Surrogate-model predictions

- Pm-3m CuAu3(100) on Fd-3m Si(111): estimated r2SCAN+rVV10 (remark: this method failed a lab check: work of separation) interface separation energy 2.86 J m-2
- Gd₂BiO₂(103) (I4/mmm) deposited on MnPt(101) (P4/mmm): estimated r2SCAN+rVV10 interface separation energy 1.89 J m-2
- Pm-3m BaMoO3(100) on Pnma LaAsTe(001): estimated r2SCAN+rVV10 (remark: this method failed a lab check: work of separation) interface separation energy 1.6 J m-2
- P63/mmc Dy(0001) on Pm-3m Sc3InN(100): estimated r2SCAN+rVV10 interface separation energy 2.24 J m-2
- F-43m InP(110) on Fddd Ag2SO4(111): estimated r2SCAN+rVV10 interface separation energy 0.98 J m-2
- Pm-3m CoAl(110) on P-3m1 MgBr2(0001): estimated r2SCAN+rVV10 (remark: this method failed a lab check: work of separation) interface separation energy 0.16 J m-2
- Ti₂InN(101̄0) (P6₃/mmc) deposited on TaN(101̄0) (P6̄m2): estimated r2SCAN+rVV10 interface separation energy 2.11 J m-2
- TmIn₃(110) (Pm3̄m) deposited on Nb₅N₆(0001) (P6₃/mcm): estimated r2SCAN+rVV10 interface separation energy 2.38 J m-2
- PtSn₂(110) (Fm3̄m) deposited on CaZrO₃(001) (Pnma): estimated r2SCAN+rVV10 (remark: this method failed a lab check: work of separation) interface separation energy 0.7 J m-2
- NiSi₂(110) (Fm3̄m) deposited on Nb(100) (Im3̄m): estimated r2SCAN+rVV10 interface separation energy 3.72 J m-2
- KNdTe₂(101̄4) (R3̄m) deposited on ZnS(110) (F4̄3m): estimated r2SCAN+rVV10 interface separation energy 0.36 J m-2
- Hf₂Ge(112) (I4/mcm) deposited on CaCN₂(011̄2) (R3̄m): estimated r2SCAN+rVV10 (remark: this method failed a lab check: work of separation) interface separation energy 1.44 J m-2